crystal	space group	system	theory	result
trigonal LaO6RuS	P-31c	-	ML-r2SCAN and HSE06	εs 15
monoclinic C8H10N2O2(001)	P21	-	ML-r2SCAN+rVV10	IP 5.7 eV
InN	F-43m	(110) surface, from the bulk band edges	ML-r²SCAN	IP 5.4 eV
tetragonal Nb4NiP	P4/mcc	-	ML-r²SCAN	predicted bandgap 0.0 eV